Estimated by a model fitted to DFT

Q: What does ML-r2SCAN+rVV10 give for P4/mmm TiAlN2(001) [rock salt (100)] on I4/mcm TlInTe2(110) (remark: this method failed a lab check: work of separation)?
A: The work of separation per unit area is 1.47 J/m².

Q: What does ML-r2SCAN+rVV10 give for orthorhombic RuB₂(001) on a γ-Bi₂MoO₆(100) substrate (remark: this method failed a lab check: work of separation)?
A: The work of separation per unit area is 1.79 J/m².

Q: What does ML-r2SCAN+rVV10 give for hexagonal LiPd(0001) on a γ′-Cu₃Al(100) substrate?
A: The work of separation per unit area is 3.18 J/m².

Task: estimate the ML-r2SCAN+rVV10 result for fluorite-type NiSi₂(111) on a L12 HfIr₃(100) substrate.
Answer: work of separation per unit area 4.83 J/m²

Q: What does ML-r2SCAN+rVV10 give for anti-ThCr2Si2-type La₂BiO₂(101) on a monoclinic CuAl(101̄) substrate?
A: The work of separation per unit area is 1.44 J/m².

Q: What does ML-r2SCAN+rVV10 give for cubic HfO₂(111) on an orthorhombic BaCO₃(001) substrate?
A: The work of separation per unit area is 0.39 J/m².

Task: estimate the ML-r2SCAN+rVV10 result for Pm-3m RuAl(100) on P4/nmm ZrSiSe(001).
Answer: work of separation per unit area 2.32 J/m²

Task: estimate the ML-r2SCAN+rVV10 result for Pm-3m LaPb3(111) on Pm-3n Nb3Pt(111).
Answer: work of separation per unit area 2.77 J/m²